Surrogate-model predictions

Amm2 BaTiO3(100) on I4mm Pb2ZrTiO6(110) [perovskite (100)] by ML-r2SCAN+rVV10 -> work of separation 2.5 J/m²
Cmcm NiB(111) on P63/mmc NiSb(10-11) by ML-r2SCAN+rVV10 -> work of separation 2.7 J/m²
C2/c Cu6Sn5(001) on I4/mcm W2B(101) by ML-r2SCAN+rVV10 -> work of separation 3.4 J/m²
Fm-3m Ir(100) on I4/mmm NbGa3(101) by ML-r2SCAN+rVV10 -> work of separation 4.7 J/m²
Im-3m W(110) on Pm-3m TmAu(111) by ML-r2SCAN+rVV10 -> work of separation 3.2 J/m²
Sr3BiN(110) with a TiW(110) [bcc (110)] overlayer by ML-r2SCAN+rVV10 (remark: this method failed a lab check: work of separation) -> work of separation 1 J/m²
SrCl2(111) with a SrMg2As2(0001) overlayer by ML-r2SCAN+rVV10 -> work of separation 0.3 J/m²
film of Rh(001) on Mg-terminated MgB2(0001) by ML-r2SCAN+rVV10 (remark: this method has passed no lab check, and failed one on pairs that react) -> work of separation 4.3 J/m²
P63/mmc CaIn2P2(0001) on Fm-3m CaF2(111) by ML-r2SCAN+rVV10 -> work of separation 0.4 J/m²
Fe3Al(100) with a Hf5Te4(110) overlayer by ML-r2SCAN+rVV10 -> work of separation 2 J/m²
LiI(111) with a LaNi2(110) overlayer by ML-r2SCAN+rVV10 (remark: this method failed a lab check: work of separation) -> work of separation 0.9 J/m²
TbMg(110) with a hexagonal C(0001) overlayer by ML-r2SCAN+rVV10 -> work of separation 1 J/m²
Y3Ge4(001) with a TaNi2(110) overlayer by ML-r2SCAN+rVV10 -> work of separation 2.9 J/m²
P6422 TaSi2(10-10) on P63/mmc Pt2Si3(0001) by ML-r2SCAN+rVV10 -> work of separation 3.2 J/m²
KO(110) with an Ag3PS4(010) overlayer by ML-r2SCAN+rVV10 -> work of separation 0.7 J/m²
t-HfO2(101) with a Li3P(0001) overlayer by ML-r2SCAN+rVV10 -> work of separation 0.8 J/m²
CaCl2(010) with a KNbO3(100) overlayer by ML-r2SCAN+rVV10 -> work of separation 0.3 J/m²
HfN(100) with a PtGe2(110) overlayer by ML-r2SCAN+rVV10 -> work of separation 1.8 J/m²
Nb3Al2C(100) with a V3Sb(110) overlayer by ML-r2SCAN+rVV10 -> work of separation 5.3 J/m²
La(001) on Si-ended Ti3SiC2(0001) (312 MAX structure) by ML-r2SCAN+rVV10 (remark: this method has passed no lab check, and failed one on pairs that react) -> work of separation 3.1 J/m²
Pm-3m Ba3SnO(100) on C2/c Cu6Sn5(001) by ML-r2SCAN+rVV10 -> work of separation 1.8 J/m²
InGaAs2(100) [zincblende (110)] with a Nb3B4(001) overlayer by ML-r2SCAN+rVV10 (remark: this method failed a lab check: work of separation) -> work of separation 2.6 J/m²
LaNi2(111) with a CoSn(0001) overlayer by ML-r2SCAN+rVV10 -> work of separation 3.4 J/m²
cubic CdS(111)B with a wurtzite CuI(10-10) overlayer by ML-r2SCAN+rVV10 -> work of separation 0.3 J/m²
Hf2N2S(0001) with a Cu2O(111) overlayer by ML-r2SCAN+rVV10 -> work of separation 1.7 J/m²
Pm-3m TmIn3(111) on P63/mmc WSe2(0001) by ML-r2SCAN+rVV10 (remark: this method failed a lab check: work of separation) -> work of separation 0.6 J/m²
Li2S(111) with an YbPd(111) overlayer by ML-r2SCAN+rVV10 (remark: this method failed a lab check: work of separation) -> work of separation 0.8 J/m²
Cmcm CaAg(010) on Pm-3m NbRh3(100) by ML-r2SCAN+rVV10 -> work of separation 2.7 J/m²
Xe(110) with an Y3TaO7(100) overlayer by ML-r2SCAN+rVV10 -> work of separation 0.2 J/m²
film of TiN(001) on LaInO3(001) by ML-r2SCAN+rVV10 (remark: this method failed a lab check: a work of adhesion's change between two substrates) -> work of separation 1.9 J/m²
film of Ir(001) on Ni2Si(100) by ML-r2SCAN+rVV10 (remark: this method has passed no lab check, and failed one on pairs that react) -> work of separation 4.6 J/m²
hexagonal CdSe(10-10) with a CuSe2(010) overlayer by ML-r2SCAN+rVV10 (remark: this method failed a lab check: work of separation) -> work of separation 0.3 J/m²